Estimates for ideal, clean interfaces

Calculations on Ag<sub>2</sub>F(10-10) (P-3m1)/AlP(110) (F-43m) with estimated r²SCAN+rVV10 (remark: this method failed a lab check: work of separation) yield an ideal work of separation (W<sub>sep</sub>) of 2.37 J m⁻².

Calculations on ScAl<sub>3</sub>(100) (Pm-3m)/ScRh<sub>3</sub>(100) (Pm-3m) with estimated r²SCAN+rVV10 yield an ideal work of separation (W<sub>sep</sub>) of 6.45 J m⁻².

Calculations on NdBO<sub>3</sub>(100) (Pnma)/LaN(100) (Fm-3m) with estimated r²SCAN+rVV10 yield an ideal work of separation (W<sub>sep</sub>) of 1.02 J m⁻².

Calculations on PrCd(110) (Pm-3m)/HfN(100) (Fm-3m) with estimated r²SCAN+rVV10 yield an ideal work of separation (W<sub>sep</sub>) of 1.9 J m⁻².

With estimated r²SCAN+rVV10, we obtain for ZrB<sub>12</sub>(110) (Fm-3m)/CuAlS<sub>2</sub>(110) (I-42d) (remark: this method failed a lab check: work of separation) an ideal work of separation (W<sub>sep</sub>) of 2.01 J m⁻².

Calculations on Nb<sub>3</sub>S<sub>4</sub>(10-10) (P6<sub>3</sub>/m)/NdCd(110) (Pm-3m) with estimated r²SCAN+rVV10 yield an ideal work of separation (W<sub>sep</sub>) of 1.86 J m⁻².

With estimated r²SCAN+rVV10, we obtain for Hf(10-10) (P6<sub>3</sub>/mmc)/V<sub>3</sub>S(101) (I-42m) an ideal work of separation (W<sub>sep</sub>) of 3.91 J m⁻².

With estimated r²SCAN+rVV10, we obtain for Ti<sub>3</sub>SiC<sub>2</sub>(0001) (P6<sub>3</sub>/mmc)/V<sub>3</sub>S(101) (I-42m) an ideal work of separation (W<sub>sep</sub>) of 3.73 J m⁻².